- TiMo$_3$(2 2 1) surface (space group #225): ML-r²SCAN WF 4.0 eV
- LaZrCo$_4$P$_4$ (space group #123): ML-r²SCAN ω$_p$ 3.8 eV
- V13Nb2 (space group P42/mnm), (201) surface: ML-GGA-PBEsol surface energy per unit area 2.8 J m⁻²
- ScTe$_2$ (space group #164): ML-r²SCAN+D4 incompressibility 27 GPa
- TmCoO3 (space group Pnma): ML-r²SCAN+U+rVV10 incompressibility 234 GPa
- MgAuZn (space group #194), paired Au-on-Zn and Zn-on-Au antisites, charge: 0: ML-r²SCAN antisite pair formation energy (nearby sites) 0.4 eV
- Si$_{12}$Ni$_5$GeIr$_3$Pt$_5$ (space group #164): ML-r²SCAN ω$_p$ 4.1 eV
- PdCr$_2$Zn$_2$ (space group #12): ML-r²SCAN ω$_p$ 3.1 eV
- amorphous zinc indium tin silicon oxide (In/(Zn+In+Sn+Si) = 0.23, Sn/(Zn+In+Sn+Si) = 0.18, Si/(Zn+In+Sn+Si) = 0.14): ML-r²SCAN+rVV10 (remark: a learned potential made the glass) formation energy -1.9 eV/atom
- Ba$_2$MnF$_6$ (space group #164): ML-r²SCAN ΔE$_f$ -3.7 eV/atom
- InGaP$_2$(001) covered by Au$_2$Bi: ML-r²SCAN with HSE06 band edges (remark: this method failed a lab check) φ$_{Bn}$ 1.0 eV
- Li(110)/tetragonal GeO$_2$(110): ML-r²SCAN+rVV10 (remark: this method failed a lab check) work of separation W$_{sep}$ 2.7 J m⁻²
- LaCrOSe$_2$ (space group #62): ML-r²SCAN and PBEsol+U static ε$_r$ 21
- BaPb$_2$Si$_3$O$_9$ (space group #2), neutral O monovacancy (V$_{\mathrm{O}}$), O-rich limit: ML-r²SCAN defect formation enthalpy ΔH$_f$ 5.0 eV
- Cu$_3$Au(111) on top of CoSi(001): ML-r²SCAN+rVV10 (remark: this method failed a lab check) work of separation W$_{sep}$ 2.9 J m⁻²
- K$_3$Ca$_5$Ge$_4$Ta$_4$O$_{24}$ (space group #215), neutral O monovacancy (V$_{\mathrm{O}}$), O-rich limit: ML-r²SCAN defect formation enthalpy ΔH$_f$ 4.3 eV